Formula; Space group; Case; Method; Phonon thermal diffusivity [mm²/s]
Rb2Cs2HgSb2; R-3m; at 300 K; ML-r2SCAN+rVV10; 0.68
Li2MoO6Zr; P21/c; at 300 kelvin; ML-r2SCAN+U; 1.12
As2Ba3NiO9; P63/mmc; at 300 kelvin; ML-r2SCAN+U; 1.08
Au2BaGeO3Se; P1; at 300 kelvin; ML-r2SCAN meta-GGA; 0.62
O3Se2Sr6Te; C2/m; at 300 kelvin; ML-r2SCAN+rVV10; 1.86
AsNaS2; C2/c; at 300 kelvin; ML-r2SCAN meta-GGA; 0.86
CoN5Sr6; P63/mcm; at 300 kelvin; ML-r2SCAN meta-GGA; 1.81
FLuMoO4; C2/c; at 300 kelvin; ML-r2SCAN meta-GGA; 1.20